Values estimated by a neural network.

With ML-r2SCAN, we obtain for a neutral S vacancy in Sb4Se2S (space group R-3m, No. 166) (S-rich regime) a formation energy of 1.6 eV.

With an ML model of a dielectric-dependent hybrid + spin-orbit coupling, we obtain for the β-In0.25Al0.75GaO3/β-Al1.5In0.25Ga0.25O3 heterojunction, strained to β-Al0.5Ga1.5O3 (−201) (remark: this method failed a lab check) a ΔEc (β-Al1.5In0.25Ga0.25O3 relative to β-Al0.75In0.25GaO3) of 0.5 eV.

With ML-r2SCAN with hybrid band edges, we obtain for the 4H-SiC/a-Al0.7Nb0.3O1.8 interface (remark: a learned potential made the glass; this method failed a lab check) a ΔEc (Al0.7Nb0.3O1.8 relative to 4H-SiC) of 0.3 eV.

With ML-r2SCAN, we obtain for VMnGa5 (space group R3) an electron-phonon resistivity at 300 K of 64 micro-ohm cm.